DyVAs (#194) | ML-r2SCAN | B0 93 GPa